Machine-learning estimates, not calculations

| crystal | method | remark | W_sep [J/m²] |
|---|---|---|---|
| Fddd TiGe2(001) on Pnnm InS(010) | surrogate r2SCAN+rVV10 | this method failed a lab check: work of separation | 1.38 |
| R-3m RbHoS2(0001) on I41/a BaMoO4(101) | surrogate r2SCAN+rVV10 | - | 0.66 |
| monoclinic Pt3Si(110)/hexagonal Ru(10-11) junction | surrogate r2SCAN+rVV10 | - | 4.61 |
| Pm-3m TmAu(111) on P63/mmc NiSb(0001) | surrogate r2SCAN+rVV10 | - | 2.94 |
| cubic PtSn2(110)/tetragonal CuGaSe2(110) junction | surrogate r2SCAN+rVV10 | this method failed a lab check: work of separation | 0.63 |
| cubic Pd(111)/rhombohedral MgPSe3(0001) junction | surrogate r2SCAN+rVV10 | this method failed a lab check: work of separation | 1.35 |
| cubic CaTe(100)/hexagonal GaN(10-10) junction | surrogate r2SCAN+rVV10 | - | 0.72 |
| hexagonal CuS(0001)/hexagonal Mg(0001) junction | surrogate r2SCAN+rVV10 | - | 2.7 |
| cubic PdGa(100)/cubic YSb(100) junction | surrogate r2SCAN+rVV10 | - | 1.43 |
| rhombohedral Sb(0001)/tetragonal ZrH2(101) junction | surrogate r2SCAN+rVV10 | - | 0.81 |
| Ir(111)/rhombohedral trifluoride-type AlF3(01−12) | surrogate r2SCAN+rVV10 | this method failed a lab check: a work of adhesion's change between two substrates | 0.35 |
| Fm-3m NaCl(100) on P42/nmc Zn3P2(001) | surrogate r2SCAN+rVV10 | - | 0.45 |
| P-6m2 ZrTe(10-10) on Pm-3m RbGeI3(110) | surrogate r2SCAN+rVV10 | this method failed a lab check: work of separation | 0.19 |
| tetragonal PdHg(110)/hexagonal V2AlC(0001) junction | surrogate r2SCAN+rVV10 | - | 3.41 |
| P-6m2 MoC(10-10) on R-3m BaGeF6(11-20) | surrogate r2SCAN+rVV10 | this method failed a lab check: work of separation | 0.46 |
| monoclinic ZrTe3(10-1)/orthorhombic GeSe(001) junction | surrogate r2SCAN+rVV10 | this method failed a lab check: work of separation | 0.53 |
| P4/mmm FePd(001) on R-3m NaRhO2(0001) | surrogate r2SCAN+rVV10 | this method failed a lab check: work of separation | 1.02 |
| cubic Sc3InN(100)/hexagonal MoC(10-10) junction | surrogate r2SCAN+rVV10 | - | 4.04 |
| cubic TbAs(100)/tetragonal Ta2Ni(101) junction | surrogate r2SCAN+rVV10 | - | 2.77 |
| monoclinic MoO2(100)/rhombohedral KDyS2(10-14) junction | surrogate r2SCAN+rVV10 | this method failed a lab check: work of separation | 0.85 |
| rhombohedral LaCuO3(01-12)/cubic ZrIr3(100) junction | surrogate r2SCAN+rVV10 | - | 5.99 |
| hexagonal Hf(0001)/trigonal Sc2C(0001) junction | surrogate r2SCAN+rVV10 | - | 3.15 |
| tetragonal Hf3Ge2(100)/rhombohedral PdCoO2(0001) junction | surrogate r2SCAN+rVV10 | - | 5.17 |
| SiO2(001) [I-42d]/cubic RbBr(100) junction | surrogate r2SCAN+rVV10 | - | 1.03 |
| orthorhombic CrB(010)/cubic TbHg(100) junction | surrogate r2SCAN+rVV10 | - | 3.84 |
| rhombohedral SbI3(0001)/tetragonal Sr3Ti2O7(001) junction | surrogate r2SCAN+rVV10 | - | 0.35 |
| Sb(0001)/molybdite-type MoO3(100) | surrogate r2SCAN+rVV10 | this method failed a lab check: a work of adhesion's change between two substrates | 0.42 |
| monoclinic CaAl4O7(110)/HfO2(100) [Pca2_1] junction | surrogate r2SCAN+rVV10 | - | 2.43 |
| Rh(111)/Co-terminated FeSi-type CoSi(111) | surrogate r2SCAN+rVV10 | this method has passed no lab check, and failed one on pairs that react | 4.25 |
| orthorhombic Bi2O2S(110)/rhombohedral YOF(0001) junction | surrogate r2SCAN+rVV10 | - | 0.29 |
| P63/mmc Ti3SiC2(0001) on Fm-3m Cu(100) | surrogate r2SCAN+rVV10 | - | 4.33 |
| hexagonal NbN(10-10)/orthorhombic CaCl2(100) junction | surrogate r2SCAN+rVV10 | this method failed a lab check: work of separation | 0.19 |